Estimated by a model fitted to DFT

Formula  Method  Remark  Result
Ce(001)/SiO2(0001) (quartz structure)  estimated r2SCAN+rVV10  this method failed a lab check: a work of adhesion's change between two substrates  ideal work of separation (W_sep) 0.4 J/m²
cubic MgAu(110) on top of cubic YIr2(110)  estimated r2SCAN+rVV10  -  separation work 2.8 J/m²
tetragonal HgCdTe2(100) [zincblende (110)] on top of hexagonal BN(0001)  estimated r2SCAN+rVV10  -  separation work 0.2 J/m²
tetragonal Mo5Ge3(101) on top of cubic Ir(111)  estimated r2SCAN+rVV10  -  separation work 4.6 J/m²
hexagonal Sr(10-10) on top of hexagonal MoS2(0001)  estimated r2SCAN+rVV10  this method failed a lab check: work of separation  separation work 1.2 J/m²
Pnma NiSi(001) on Fm-3m Pt(110)  estimated r2SCAN+rVV10  -  separation work 4.5 J/m²
tetragonal WSi2(001) on top of orthorhombic CuSbS2(001)  estimated r2SCAN+rVV10  this method failed a lab check: work of separation  separation work 1.4 J/m²
Pnma SrRuO3(010) on Fm-3m NiSi2(110)  estimated r2SCAN+rVV10  -  separation work 2.5 J/m²
orthorhombic NiGe(001) on top of cubic TmMg(110)  estimated r2SCAN+rVV10  -  separation work 3 J/m²
rhombohedral Pt2Te3(0001) on top of cubic NdMg2(111)  estimated r2SCAN+rVV10  -  separation work 1.7 J/m²
cubic ScN(100) on top of cubic RbBr(100)  estimated r2SCAN+rVV10  -  separation work 0.3 J/m²
hexagonal MoP(10-10) on top of cubic Nb(100)  estimated r2SCAN+rVV10  -  separation work 4.7 J/m²
Ba(110)/S-terminated Ti2SC(0001) (211 MAX type)  estimated r2SCAN+rVV10  this method has passed no lab check, and failed one on pairs that react  ideal work of separation (W_sep) 2.3 J/m²
cubic Co2FeAl(111) on top of cubic LaPb3(111)  estimated r2SCAN+rVV10  -  separation work 2.4 J/m²
cubic MgAu(110) on top of trigonal Ta2C(01-11)  estimated r2SCAN+rVV10  -  separation work 2.4 J/m²
TiN(001)/LaInO3(100) (orthorhombic perovskite type)  estimated r2SCAN+rVV10  this method failed a lab check: a work of adhesion's change between two substrates  ideal work of separation (W_sep) 1.9 J/m²
cubic HfRu(100) on top of trigonal SrMg2Sb2(0001)  estimated r2SCAN+rVV10  this method failed a lab check: work of separation  separation work 2.5 J/m²
hexagonal PtSn(10-10) on top of cubic Ge(100)  estimated r2SCAN+rVV10  this method failed a lab check: work of separation  separation work 1.9 J/m²
cubic RhSi(111) on top of cubic TiRe(111)  estimated r2SCAN+rVV10  -  separation work 5 J/m²
rhombohedral NaNO3(0001) on top of rhombohedral ZnPdF6(0001)  estimated r2SCAN+rVV10  -  separation work 0.5 J/m²
cubic TbMg(100) on top of orthorhombic LaFeO3(100)  estimated r2SCAN+rVV10  this method failed a lab check: work of separation  separation work 3 J/m²
Rh(001)/TiSi2(010) (C49 structure)  estimated r2SCAN+rVV10  this method has passed no lab check, and failed one on pairs that react  ideal work of separation (W_sep) 5.4 J/m²
cubic ScNiSb(110) on top of orthorhombic Zn2SnO4(010) [spinel (110)]  estimated r2SCAN+rVV10  -  separation work 3 J/m²
Pm-3m Ba3SnO(100) on P63/mmc Ti2AlN(0001)  estimated r2SCAN+rVV10  -  separation work 2.1 J/m²